Machine-learning estimates, not calculations

monoclinic HfO2, substitutional Mo on the Hf site and a single Y atom replacing Hf on neighbouring sites | ML-HSE06 (remark: shallow levels aren't counted) | position of the -1/-2 level above the VBM: 4.82 eV